Machine-learning estimates, not calculations

cubic MgPd(110) on top of cubic ScAuSn(110) by ML-estimated r2SCAN+rVV10 (remark: this method failed a lab check: work of separation) -> interface separation energy 2.7 J/m^2
α-Pt2Si(112) on top of orthorhombic CoGe2(111) by ML-estimated r2SCAN+rVV10 -> interface separation energy 2.5 J/m^2
Sb(0001) on Ta3N5(110) (pseudobrookite structure) by ML-estimated r2SCAN+rVV10 (remark: this method failed its lab check) -> work of interfacial separation per unit area 0.5 J/m^2
hexagonal Pd2Si(0001) on top of cubic Cs2GeF6(111) by ML-estimated r2SCAN+rVV10 (remark: this method failed a lab check: work of separation) -> interface separation energy 0.4 J/m^2